Learned estimates of DFT results for materials that may not exist (not first-principles results)

Task: estimate the ML-r2SCAN+rVV10 with HSE06 band edges result for monolayer MoS2 on W(111) (remark: this method failed a lab check).
Answer: electron injection barrier 0.72 eV

Task: estimate the ML-r2SCAN+rVV10 result for orthorhombic Ga$_{2}$Ge$_{7}$ (011) in Pmna, no. 53.
Answer: work function Φ 4.68 eV

Task: estimate the ML-HSE06 hybrid DFT result for monoclinic ZrSnSiO$_{6}$ (001) in C2/m, no. 12 (from the bulk band edges).
Answer: ionization potential (IP) 8.42 eV

Q: What does ML-r2SCAN meta-GGA give for rhombohedral Zn$_{4}$Se$_{3}$S in R3m, no. 160?
A: The optical dielectric constant calculated with r2SCAN is 6.10.

Q: What does ML-r2SCAN+rVV10 with HSE06 band edges give for trigonal Ge$_{2}$As$_{2}$Te$_{5}$(0001) deposited on tetragonal CuInSe$_{2}$(101)?
A: The E$_{v}$(film) - E$_{v}$(substrate) is 0.46 eV.

Q: What does ML-HSE06 hybrid DFT give for NaTaBeF8 in P3m1, #156?
A: The electronic contribution to the dielectric constant is 1.92.

Task: estimate the ML-r2SCAN+rVV10 with HSE06 band edges result for F replacing Se in orthorhombic BaYAgSe$_{3}$ in Cmcm, no. 63 (defect formation energy minimized over growth conditions) (remark: further charges may be stable).
Answer: formation energy with the Fermi level at midgap 1.84 eV

Task: estimate the ML-r2SCAN meta-GGA result for an amorphous SiO$_{2}$–HfO$_{2}$ dielectric stack incorporating a layer of Sc–V–O with cation fractions of 75% Sc and 25% V (remark: a learned potential made the glass; this method failed a lab check; the HfO2 is largely crystalline).
Answer: change in threshold voltage -0.151 V

Task: estimate the ML-r2SCAN with hybrid band edges result for the a-Y$_{0.8}$Sm$_{0.2}$O$_{1.5}$–4H-SiC interface (remark: a learned potential made the glass; this method failed a lab check; 4f levels left out).
Answer: E$_{c}$(insulator) - E$_{c}$(semiconductor) -0.19 eV

Task: estimate the ML-r2SCAN+rVV10 with HSE06 band edges result for rhombohedral Sb$_{2}$Te$_{3}$(0001) deposited on trigonal AgScSe$_{2}$(10$\bar{1}$0).
Answer: E$_{v}$(film) - E$_{v}$(substrate) 0.49 eV

Q: What does ML-r2SCAN meta-GGA give for LiCaGaF6 in P-31c (remark: without LO-TO splitting)?
A: The top zone-centre optical mode is 573 1/cm.

Q: What does ML-r2SCAN meta-GGA give for a dilute Ti solute in Hf in P6/mmm?
A: The heat of solution with respect to the pure elemental solute is 0.21 eV.

Task: estimate the ML-r2SCAN+rVV10 result for Cu3Au(111) on YVO4(100) (zircon structure) (remark: this method failed a lab check).
Answer: work of separation W$_{sep}$ 0.67 J/m2

Task: estimate the ML-r2SCAN meta-GGA result for Co$_{19}$Cr$_{10}$Fe$_{71}$ metallic glass (remark: a learned potential made the glass).
Answer: formation energy 0.16 eV atom⁻¹

Task: estimate the ML-r2SCAN+rVV10 result for amorphous B53Fe47 oxynitride with 11% N (remark: a learned potential made the glass).
Answer: Young's modulus E 71 GPa

Q: What does an ML model of a dielectric-dependent hybrid + SOC give for a Ba$_{0.5}$Sr$_{0.5}$Hf$_{0.25}$Ge$_{0.75}$O$_{3}$/LaScO$_{3}$ heterostructure grown on SrHf$_{0.75}$Ti$_{0.25}$O$_{3}$(001) (remark: this method failed a lab check)?
A: The E$_{v}$(first layer) - E$_{v}$(second layer) is 0.00 eV.

Q: What does ML-r2SCAN+rVV10 give for HgCdYCsTe4 in Cmcm, orthorhombic?
A: The hole effective mass is 0.54 m_0.

Task: estimate the ML-r2SCAN meta-GGA result for ZrZn$_{2}$ on top of Si(110).
Answer: specific interfacial energy 0.28 J/m2

Q: What does ML-r2SCAN meta-GGA give for crystalline Ti$_{3}$WN$_{4}$ on a-HfO$_{2}$ (remark: a learned potential made the glass)?
A: The ideal work of separation with unrelaxed surfaces is 2.03 J/m2.

Q: What does ML-r2SCAN meta-GGA give for amorphous La80Ba15Si5 oxide (remark: a learned potential made the glass)?
A: The static relative permittivity is 23.9.

Q: What does ML-r2SCAN and HSE06 give for rhombohedral Rb$_{2}$ScSbSe$_{4}$ in R$\bar{3}$m, no. 166?
A: The ε$_{s}$ is 38.9.

Q: What does ML-DD-RSH-CAM give for N replacing O in orthorhombic LuAl$_{3}$O$_{6}$ in P2$_{1}$2$_{1}$2$_{1}$, no. 19 (remark: further charges may be stable)?
A: The trap level E$_{t}$ − E$_{v}$ (0/-1) is 3.63 eV.

Q: What does ML-r2SCAN meta-GGA give for orthorhombic Ti$_{5}$V$_{16}$Zn$_{3}$Sn$_{5}$Pt$_{3}$ in Pmmm, no. 47?
A: The bulk modulus B$_{0}$ is 131 GPa.

Task: estimate the ML-r2SCAN meta-GGA result for monoclinic SO$_{3}$ (100) in C2, no. 5.
Answer: ionization potential (IP) 9.63 eV